# Neural-network predictions for real and hypothetical materials

| crystal | space group | case | functional | remark | result |
|---|---|---|---|---|---|
| Al<sub>3</sub>Mg<sub>3</sub>Sc<sub>2</sub> | P-4m2 | (112) surface | ML-r2SCAN | - | work function 3.84 eV |
| Heusler Pd<sub>2</sub>SnY | - | (331) surface | ML-r2SCAN | - | work function 3.62 eV |
| CrCuHfS<sub>4</sub> | P2/m | - | ML-r2SCAN | without LO-TO splitting | highest zone-center phonon frequency 373 cm⁻¹ |
| HfO<sub>2</sub> | Pca2<sub>1</sub> | (010) surface, from the bulk band edges | ML-HSE06 | - | ionization potential 8.77 eV |
| CsIn<sub>2</sub>Mg<sub>2</sub>N<sub>2</sub>Sb<sub>2</sub> | Pmm2 | - | ML-r2SCAN+rVV10 | - | bulk modulus 35.4 GPa |
| a-Ba<sub>0.7</sub>Si<sub>0.3</sub>O<sub>1.3</sub> | - | - | ML-r2SCAN | a learned potential made the glass | static dielectric constant 14.1 |
| AlGaRh2F12 | P212121 | (010) surface, from the bulk band edges | ML-HSE06 | - | ionization potential 10.50 eV |
| Bi | R-3m | dilute As solute | ML-r2SCAN+rVV10 | - | heat of solution from its element 0.29 eV |
| In<sub>5</sub>S<sub>9</sub>Te<sub>2</sub>U<sub>3</sub>Zn<sub>2</sub> | Pnma | - | ML-r2SCAN+rVV10 | - | shear modulus 19.4 GPa |
| amorphous Pt41Si36Hf23 oxide | - | - | ML-r2SCAN+rVV10 | a learned potential made the glass | formation energy -2.55 eV/atom |
| AlBaZn | Cmcm | (111) surface | ML-RPBE | - | adsorption energy of S by RPBE -2.24 eV |
| Al<sub>3</sub>Bi<sub>3</sub>Br<sub>2</sub>O<sub>8</sub> | C2/m | - | ML-r2SCAN+rVV10 | - | predicted band gap 2.73 eV |
| NbNiIr | I4mm | - | ML-r2SCAN | - | shear modulus 83 GPa |
| amorphous In48Zn26W18Se8 oxide | - | - | ML-r2SCAN+rVV10 | a learned potential made the glass | density 6.51 g/cm³ |
| In<sub>2</sub>IrO<sub>7</sub>Si | P2<sub>1</sub> | missing oxygen atom | ML-DD-RSH-CAM | further charges may be stable | transition level above valence band (+1/0) 2.03 eV |
| Y<sub>2</sub>Au contact on In<sub>2</sub>AsP(001) | - | - | ML-r2SCAN | - | interface energy -1.72 J/m² |